Machine-learning estimates for possibly hypothetical materials

At the ML-hybrid DFT (HSE06) level, C4H7O4N7 (space group P-1) shows an electronic part of the relative permittivity (εel) of 2.86.